monolayer α-In2Se3 (tetrahedral In down) on TaSe2 was studied in ML-r²SCAN+rVV10 with HSE06 band edges (remark: this method failed a lab check), where its n-type Schottky barrier height equals 1.29 eV.